Rough figures, taken from calculations and perturbed at random

- monoclinic HfO2, complex of S on the O sublattice and the Ta-on-Hf substitution at nearest-neighbour separation: approximate HSE06 (remark: S_O–Ta_Hf(+5) may not be converged; the host may rearrange around S_O–Ta_Hf(+5); a level of S_O–Ta_Hf may be missing) transition level above valence band (+5/+3) 1.51 eV